According to ML-r2SCAN+rVV10, In$_{53}$Ge$_{47}$ glass (at.%) (remark: a learned potential made the glass) has a dens. of 6.41 g cm⁻³. According to ML-r2SCAN, amorphous Fe42Co22P15B21 (remark: a learned potential made the glass) has a dens. of 7.07 g cm⁻³. At the ML-r2SCAN+rVV10 level, P$_2$O$_5$–La$_2$O$_3$ glass (91 mol% P$_2$O$_5$, 9 mol% La$_2$O$_3$) (remark: a learned potential made the glass) shows a dens. of 2.84 g cm⁻³. At the ML-r2SCAN level, Co$_{45}$Fe$_9$B$_{39}$P$_7$ glass (at.%) (remark: a learned potential made the glass) shows a dens. of 7.21 g cm⁻³. According to ML-r2SCAN, amorphous Sc75Co25 (remark: a learned potential made the glass) has a dens. of 3.92 g cm⁻³. At the ML-r2SCAN+rVV10 level, amorphous Ni53Mg47 oxide (remark: a learned potential made the glass) shows a dens. of 4.29 g cm⁻³. According to ML-r2SCAN+rVV10, CaO–ZnO glass (68 mol% CaO, 32 mol% ZnO) (remark: a learned potential made the glass) has a dens. of 3.69 g cm⁻³. At the ML-r2SCAN+rVV10 level, amorphous Hf39Ta34Al27 oxide (remark: a learned potential made the glass) shows a dens. of 7.55 g cm⁻³. At the ML-r2SCAN+rVV10 level, (SiO$_2$)$_{0.472}$(ZrO$_2$)$_{0.292}$(P$_2$O$_5$)$_{0.124}$(TiO$_2$)$_{0.112}$ glass (remark: a learned potential made the glass) shows a dens. of 3.10 g cm⁻³. According to ML-r2SCAN+rVV10, Si$_{22}$S$_{78}$ glass (at.%) (remark: a learned potential made the glass) has a dens. of 2.05 g cm⁻³. According to ML-r2SCAN+rVV10, La$_2$O$_3$–B$_2$O$_3$ glass (72 mol% La$_2$O$_3$, 28 mol% B$_2$O$_3$) (remark: a learned potential made the glass) has a dens. of 5.64 g cm⁻³. At the ML-r2SCAN+rVV10 level, amorphous Ge41Nb15Te44 (remark: a learned potential made the glass) shows a dens. of 5.60 g cm⁻³. According to ML-r2SCAN, Fe$_{53}$Si$_{25}$B$_{12}$P$_{10}$ glass (at.%) (remark: a learned potential made the glass) has a dens. of 6.15 g cm⁻³. At the ML-r2SCAN level, Cu$_{52}$Zr$_{48}$ glass (at.%) (remark: a learned potential made the glass) shows a dens. of 7.44 g cm⁻³. At the ML-r2SCAN+rVV10 level, amorphous Zn52P48 oxide (remark: a learned potential made the glass) shows a dens. of 3.70 g cm⁻³. According to ML-r2SCAN+rVV10, Si$_{0.53}$Mg$_{0.35}$Y$_{0.12}$O$_{0.8}$N$_{0.53}$ glass (remark: a learned potential made the glass) has a dens. of 3.23 g cm⁻³. According to ML-r2SCAN+rVV10, Si$_{0.82}$Nb$_{0.18}$O$_{1.94}$N$_{0.1}$ glass (remark: a learned potential made the glass) has a dens. of 2.65 g cm⁻³. At the ML-r2SCAN+rVV10 level, In$_{39}$Te$_{61}$ glass (at.%) (remark: a learned potential made the glass) shows a dens. of 5.71 g cm⁻³. According to ML-r2SCAN+rVV10, Hf$_{0.37}$Si$_{0.33}$Al$_{0.3}$O$_{0.81}$N$_{0.69}$ glass (remark: a learned potential made the glass) has a dens. of 5.93 g cm⁻³. At the ML-r2SCAN+rVV10 level, amorphous P58Si34Ag8 oxide (remark: a learned potential made the glass) shows a dens. of 2.67 g cm⁻³. According to ML-r2SCAN+rVV10, As$_{23}$Sb$_{42}$Te$_{35}$ glass (at.%) (remark: a learned potential made the glass) has a dens. of 5.83 g cm⁻³. According to ML-r2SCAN+rVV10, GeO$_2$–Ta$_2$O$_5$ glass (99 mol% GeO$_2$, 1 mol% Ta$_2$O$_5$) (remark: a learned potential made the glass) has a dens. of 3.67 g cm⁻³. According to ML-r2SCAN+rVV10, SiO$_2$–BaO glass (78 mol% SiO$_2$, 22 mol% BaO) (remark: a learned potential made the glass) has a dens. of 3.14 g cm⁻³. According to ML-r2SCAN, amorphous Zr63Mo27N5Cu5 (remark: a learned potential made the glass) has a dens. of 7.36 g cm⁻³. At the ML-r2SCAN+rVV10 level, (In$_2$O$_3$)$_{0.67}$(Ta$_2$O$_5$)$_{0.33}$ glass (remark: a learned potential made the glass) shows a dens. of 7.42 g cm⁻³. At the ML-r2SCAN+rVV10 level, (SiO$_2$)$_{0.718}$(K$_2$O)$_{0.199}$(B$_2$O$_3$)$_{0.083}$ glass (remark: a learned potential made the glass) shows a dens. of 2.21 g cm⁻³. According to ML-r2SCAN+rVV10, (Y$_2$O$_3$)$_{0.325}$(BaO)$_{0.609}$(ZnO)$_{0.066}$ glass (remark: a learned potential made the glass) has a dens. of 5.24 g cm⁻³. At the ML-r2SCAN+rVV10 level, amorphous In10Sn12Se47Te31 (remark: a learned potential made the glass) shows a dens. of 5.35 g cm⁻³. At the ML-r2SCAN+rVV10 level, SiO$_2$–La$_2$O$_3$–B$_2$O$_3$ glass (91.3 mol% SiO$_2$, 7.1 mol% La$_2$O$_3$, 1.6 mol% B$_2$O$_3$) (remark: a learned potential made the glass) shows a dens. of 2.82 g cm⁻³. At the ML-r2SCAN+rVV10 level, amorphous Si43In39Hf18 oxide (remark: a learned potential made the glass) shows a dens. of 5.33 g cm⁻³. At the ML-r2SCAN level, Fe$_{69}$Ge$_{16}$B$_{15}$ glass (at.%) (remark: a learned potential made the glass) shows a dens. of 7.50 g cm⁻³. At the ML-r2SCAN+rVV10 level, amorphous Ni57Ta43 oxide (remark: a learned potential made the glass) shows a dens. of 7.18 g cm⁻³.